Machine-learning estimates, not calculations

Within surrogate r2SCAN+rVV10, P4/nmm ThOS(001) on Aem2 Bi2TeO5(100) is found to have a work of interfacial separation of 0.56 J/m^2.

Within surrogate r2SCAN+rVV10, Pnma PtSi(101) on P63/mcm Zr5Ge3(10-10) is found to have a work of interfacial separation of 3.76 J/m^2.

Within surrogate r2SCAN+rVV10, P21/c Pt5Se4(001) on R-3m TlSbTe2(11-20) (remark: this method failed a lab check: work of separation) is found to have a work of interfacial separation of 0.8 J/m^2.

F-43m GaAs(100) on Immm K2PtS2(001) was studied in surrogate r2SCAN+rVV10, where its work of interfacial separation equals 0.34 J/m^2.